ML estimates for possibly hypothetical materials (not simulated directly)

compound & symmetry & case & functional & surface energy [J/m²] \\
\hline
Cu6Sn5 & Cm & (401) surface & ML-r²SCAN & 0.8 \\
La3Tl & Pm-3m & (211) face & ML-r²SCAN & 0.8 \\
ScNiRh2 & P4/mmm & (101) face & ML-r²SCAN & 2.1 \\
ZrSc3Zn3Si4As & P3m1 & (11-20) face & ML-r²SCAN & 1.3 \\
Ba2CuSi3 & P6/mmm & (10-10) face & ML-r²SCAN & 1.0 \\
Ti3Au5 & Cmmm & (111) face & ML-RPBE & 1.2 \\
TbVO4 & I41/a & (112) surface & ML-r²SCAN & 1.1 \\
SmPu2Sn & P4_2/n & (100) face & ML-r²SCAN & 1.0 \\